Q: What does ML-r²SCAN with HSE06 band edges give for a gadolinium vacancy defect in Gd$_{2}$O$_{3}$ (Pnma, orthorhombic) (defect formation energy minimized over growth conditions) (remark: further charges may be stable)?
A: The formation energy with Fermi level in mid gap is 1.0 eV.

Q: What does ML-r²SCAN+rVV10 with HSE06 band edges give for an interstitial hydrogen atom in SrMg$_{2}$As$_{2}$ (P$\bar{3}$m1, trigonal) (defect formation energy minimized over growth conditions) (remark: further charges may be stable)?
A: The formation energy with Fermi level in mid gap is 1.7 eV.

Task: estimate the ML-r²SCAN with HSE06 band edges result for a silicon vacancy defect in orthorhombic antiperovskite Sr$_{3}$SiO (defect formation energy minimized over growth conditions) (remark: further charges may be stable).
Answer: formation energy with Fermi level in mid gap 0.9 eV

Task: estimate the ML-r²SCAN with HSE06 band edges result for an aluminum atom occupying a magnesium lattice site in Mg$_{5}$CdO$_{6}$ (C2/m, monoclinic) (defect formation energy minimized over growth conditions) (remark: further charges may be stable).
Answer: formation energy with Fermi level in mid gap 0.4 eV

Q: What does ML-r²SCAN with HSE06 band edges give for a zinc vacancy defect in Sr$_{2}$ZnMoO$_{6}$ (I4/m, tetragonal) (defect formation energy minimized over growth conditions) (remark: further charges may be stable)?
A: The formation energy with Fermi level in mid gap is 2.0 eV.

Task: estimate the ML-r²SCAN+rVV10 with HSE06 band edges result for Sr vacancy in SrCu2Se2 (I4/mmm) (in the growth that favours it most) (remark: further charges may be stable).
Answer: formation energy with Fermi level in mid gap -0.4 eV

Q: What does ML-r²SCAN+rVV10 with HSE06 band edges give for a holmium atom occupying a copper lattice site in AgCuCdGeSe$_{4}$ (I$\bar{4}$, tetragonal) (defect formation energy minimized over growth conditions) (remark: further charges may be stable)?
A: The formation energy with Fermi level in mid gap is 2.0 eV.

Task: estimate the ML-r²SCAN with HSE06 band edges result for a silicon vacancy defect in Mg$_{2}$SiGeP$_{4}$ (I$\bar{4}$, tetragonal) (defect formation energy minimized over growth conditions) (remark: further charges may be stable).
Answer: formation energy with Fermi level in mid gap 2.2 eV

Task: estimate the ML-r²SCAN with HSE06 band edges result for Ga on P's site in MgP2 (P43212) (in the growth that favours it most) (remark: further charges may be stable).
Answer: formation energy with Fermi level in mid gap 2.2 eV

Q: What does ML-r²SCAN with HSE06 band edges give for a beryllium atom occupying a boron lattice site in SrB$_{2}$S$_{4}$ (P2$_{1}$/c, monoclinic) (defect formation energy minimized over growth conditions) (remark: further charges may be stable)?
A: The formation energy with Fermi level in mid gap is -0.3 eV.

Task: estimate the ML-r²SCAN with HSE06 band edges result for a dysprosium atom occupying a mercury lattice site in KHgF$_{3}$ (Pm$\bar{3}$m, cubic) (defect formation energy minimized over growth conditions) (remark: further charges may be stable).
Answer: formation energy with Fermi level in mid gap 0.1 eV

Task: estimate the ML-r²SCAN with HSE06 band edges result for antisite aluminum on the cadmium sublattice in CdAl$_{4}$As$_{4}$Se (R3m, rhombohedral) (defect formation energy minimized over growth conditions) (remark: further charges may be stable).
Answer: formation energy with Fermi level in mid gap 0.0 eV